ML-DFT-r2SCAN predicts that Ag$_5$Cl$_2$F$_3$Se$_5$Sr$_5$ in #129 has a static permittivity of 16.7.
ML-r²SCAN+U+rVV10 and HSE06 gives Cl$_2$H$_6$MnN$_2$ in #92 a static permittivity of 6.05.
ML-DFT-r2SCAN predicts that BrF$_5$HgPb$_2$ in #129 has a static permittivity of 32.4.
ML-r²SCAN and HSE06 gives CCoN$_2$ in #194 a static permittivity of 10.3.
ML-DFT-r2SCAN gives Tb3Ag3Sb4 in C2 a static permittivity of 31.3.
ML-DFT-r2SCAN gives As$_2$Bi$_4$Ge$_2$Se$_{13}$ in #160 a static permittivity of 51.1.
ML-r²SCAN+U and HSE06 gives Na$_3$ScCr$_2$O$_6$ (sodium scandium chromium oxide) in #12 a static permittivity of 10.2.
ML-r²SCAN+rVV10 and HSE06 predicts that CuC$_2$S$_2$N$_2$H$_{10}$Cl$_2$ in #2 has a static permittivity of 5.24.
ML-DFT-r2SCAN gives Hf$_2$Pd$_2$InSb (hafnium palladium indium antimonide) in #122 a static permittivity of 22.7.
ML-DFT-r2SCAN gives Y2ReO5 in I4/m a static permittivity of 18.6.
ML-DFT-r2SCAN gives IO$_4$TbY$_2$ in #123 a static permittivity of 15.3.
ML-r²SCAN and r²SCAN+rVV10 predicts that Be$_3$Sb$_2$ (beryllium antimonide) in #164 has a static permittivity of 21.6.
ML-DFT-r2SCAN predicts that LiNbF$_6$ (lithium niobium fluoride) in #148 has a static permittivity of 6.44.
ML-r²SCAN+U and HSE06 gives Mg$_2$Ti$_3$Fe$_8$O$_{20}$ (magnesium titanium iron oxide) in #217 a static permittivity of 16.9.
ML-DFT-r2SCAN gives Al$_2$O$_5$Si in #5 a static permittivity of 5.57.
ML-DFT-r2SCAN predicts that YBi$_7$Mo$_4$O$_{24}$ (yttrium bismuth molybdenum oxide) in #1 has a static permittivity of 41.5.
ML-r²SCAN and r²SCAN+rVV10 gives CrPSe3S in P-1 a static permittivity of 9.6.
ML-r²SCAN and r²SCAN+rVV10 gives CaSr4Te5 in I4/mmm a static permittivity of 10.5.
ML-DFT-r2SCAN predicts that ordered Mg$_{0.5}$Zn$_{0.5}$CrO$_4$ in #2 has a static permittivity of 9.7.
ML-r²SCAN and HSE06 predicts that cuprorivaite (CaCuO$_{10}$Si$_4$) has a static permittivity of 5.72.
ML-DFT-r2SCAN gives Ba$_2$F$_2$Se$_2$Zn in #115 a static permittivity of 11.4.
ML-r²SCAN+U, with HSE06's ε∞ gives NaNiZr$_2$F$_{11}$ (sodium nickel zirconium fluoride) in #12 a static permittivity of 7.1.
ML-r²SCAN+U, with HSE06's ε∞ predicts that Mn2Tl3Cu3O9 in C2/c has a static permittivity of 19.1.
ML-r²SCAN+rVV10 predicts that Ba$_7$Bi$_6$Se$_8$Sr$_{14}$Te$_4$ in #156 has a static permittivity of 14.2.